Neither calculated nor measured, every value below is a machine-learned model's estimate of what the named method would find. Some random noise has been added.

Q: What is the ML-predicted HSE06 interstitial trapping energy (energy before capture minus energy after, neutral charge states throughout) for the Au interstitial attached to the vacancy-dopant cluster C3V in germanium? A: 4.2 eV.
The ML-predicted HSE06 number for the binding energy (energy released when two neutral defects form a neutral pair) of Ru substituting for Ge as a nearest neighbour of Cu at an interstitial site in SiGe is about 1.43 eV.
In the ML-predicted HSE06 description of SiGe (F-43m) containing the Au_Si substitutional defect and the Sr_Si substitutional defect as nearest neighbours, the neutral-state binding energy is 0.84 eV.
Applied to SiGe with interstitial Li sitting right next to the Zn-on-Si substitution, ML-predicted HSE06 gives the defect-pair binding energy (all species neutral, positive for attraction) as about 1.6 eV.
For the neutral-state binding energy of the first-neighbour pair formed by an extra Fe atom between lattice sites and the Na-on-Ge substitution in SiGe, ordered as zinc blende (the real alloy is random), ML-predicted HSE06 yields 2.99 eV.
The ML-predicted HSE06 data give the pairwise binding energy for the nearest-neighbour configuration of the Na_Si substitutional defect and the Sr_Si substitutional defect in SiGe, ordered as zinc blende (the real alloy is random) (remark: all defects neutral) as 1.94 eV.
In the ML-predicted HSE06 description of the first-neighbour pair formed by interstitial C and one Sc atom in place of a host Si atom in Si, the neutral complex binding energy is 2.6 eV.
[ML-predicted HSE06] The neutral-pair binding energy (positive when the pair is more stable than its separate neutral parts) for interstitial Au with S at a site normally held by Ge as its nearest neighbour in SiGe (F-43m) is about 1.93 eV.
With ML-predicted HSE06, the defect-pair binding energy (all species neutral, positive for attraction) for interstitial S directly beside the Pt_Si substitutional defect in Si is 1.4 eV.
Applied to a monovacancy with four P substituted in its first shell in germanium, ML-predicted HSE06 gives the total binding energy (energy released on assembling the neutral cluster from isolated neutral defects) as about 5.6 eV.
Next is a defect pair in SiGe, ordered as zinc blende (the real alloy is random) with Y substituting for Si next to H on the Ge sublattice, where ML-predicted HSE06 puts the neutral-pair binding energy at 3.2 eV.
Modelling N substituting for Si and the Pt interstitial on neighbouring sites in Si (Fd-3m) with ML-predicted HSE06, one finds that the defect-pair binding energy (all species neutral, positive for attraction) is about 1.2 eV.
Here the defect-pair binding energy (all species neutral, positive for attraction) for a vacancy on the Ge sublattice as a nearest neighbour of Ni on a host lattice site in germanium is given by ML-predicted HSE06 as 0.9 eV.
For the nearest-neighbour pair of Ca on the Si sublattice and a single Cl interstitial in silicon, the neutral-pair binding energy at the ML-predicted HSE06 level of theory is 2.45 eV.
